These calculated values have been blurred a little, so none is exact

{"formula": "rutile germanium(IV) oxide", "case": "Pd_i migration, q = +2", "xc": "approximate r2SCAN", "energy barrier for migration along [0 0 1] [eV]": 1.13}